Estimated by a model fitted to DFT

crystal	symmetry	system	functional	result
BN	F-43m	Se on N's site next to Ta on B's site	ML-estimated HSE06	E_b (> 0 is attractive) for Se_N• + Ta_B′ → (Se_N-Ta_B)× 1.87 eV
monoclinic hafnium oxide	-	aluminum-on-hafnium substitution adjacent to the sodium interstitial	estimated HSE06	E_b (> 0 is attractive) for neutral pair from neutral constituents 5.73 eV
zinc-blende ZnSe	F-43m	Ca on Zn's site next to Cd on Zn's site	ML-HSE06	E_b (> 0 is attractive) for Ca_Zn× + Cd_Zn× → (Ca_Zn-Cd_Zn)× 0.03 eV
cubic boron arsenide	F4̄3m, no. 216	phosphorus-on-boron substitution adjacent to a tantalum-on-boron substitution	estimated HSE06	E_b (> 0 is attractive) for P_B• + Ta_B× → (P_B-Ta_B)• 0.38 eV
4H-SiC	P63mc	Au on C's site next to P on Si's site	ML-estimated HSE06	E_b (> 0 is attractive) for Au_C′ + P_Si• → (Au_C-P_Si)× 1.56 eV
CuAu-I ordered InGaAs2	P-4m2	Ba on Ga's site next to Sn on In's site, an ordered alloy	ML-estimated HSE06	E_b (> 0 is attractive) for Ba_Ga× + Sn_In• → (Ba_Ga-Sn_In)• 0.2 eV
ZB gallium arsenide	-	rhenium-on-gallium substitution adjacent to a sulfur-on-arsenic substitution	estimated HSE06	E_b (> 0 is attractive) for Re_Ga• + S_As• → (Re_Ga-S_As)•• -0.19 eV
sapphire (alumina)	-	sulfur-on-oxygen substitution adjacent to a zinc-on-aluminum substitution	ML-predicted HSE06	E_b (> 0 is attractive) for Fermi energy at the valence band edge 2.19 eV